| formula | method | remark | ideal work of separation (W_sep) [J/m2] |
|---|---|---|---|
| R-3m Bi2Te3(0001) on Pnna SnWO4(010) | ML-r²SCAN+rVV10 | this method failed a lab check | 0.23 |
| Fm-3m PtSn2(110)/P63/mcm Ti5Si3(10-10), coincidence cell 3 | ML-r²SCAN+rVV10 | this method failed a lab check | 2.92 |
| I4/mcm TiSb2(112) on R-3 BiI3(01-12) | ML-r²SCAN+rVV10 | this method failed a lab check | 0.64 |
| Fm-3m SrO(100) on Fm-3m Rb2S(110) | ML-r²SCAN+rVV10 | this method failed a lab check | 0.36 |
| P63/mmc BN(0001)/P6422 TaSi2(0001) | ML-r²SCAN+rVV10 | this method failed a lab check | 0.47 |
| Fm-3m TbN(100) on P-3m1 Nd2O3(0001) | ML-r²SCAN+rVV10 | this method failed a lab check | 1.18 |
| Pm-3m HoTl(110)/Fm-3m TiN(100) | ML-r²SCAN+rVV10 | this method failed a lab check | 1.64 |
| P4/nmm LaOF(100)/P63mc PbI2(0001) [4H polytype], coincidence cell 2 | ML-r²SCAN+rVV10 | this method failed a lab check | 0.25 |
| P42/nmc ZrO2(101)/Fm-3m RbI(110) | ML-r²SCAN+rVV10 | this method failed a lab check | 0.40 |
| P63/mmc Er(10-10)/Pca21 ZrO2(100) | ML-r²SCAN+rVV10 | this method failed a lab check | 2.44 |
| P63/mmc MnSb(10-10)/P-3m1 Cs2PtC2(10-10) | ML-r²SCAN+rVV10 | this method failed a lab check | 0.35 |
| P4/nmm LiOH(001)/Ibam Ba2ZnAs2(010) | ML-r²SCAN+rVV10 | this method failed a lab check | 0.49 |
| P63mc ZnS(10-10) [4H polytype]/P63/mmc LiNbO2(0001) | ML-r²SCAN+rVV10 | this method failed a lab check | 0.56 |
| P6/mmm YSi2(10-11)/Fm-3m Ca(111) | ML-r²SCAN+rVV10 | this method failed a lab check | 1.61 |
| I4mm Pb2ZrTiO6(110) [perovskite (100)]/P63/mmc MnBi(10-11) | ML-r²SCAN+rVV10 | this method failed a lab check | 1.53 |
| I4/mcm Ni2B(101)/P2/c GdTaO4(010) | ML-r²SCAN+rVV10 | this method failed a lab check | 1.13 |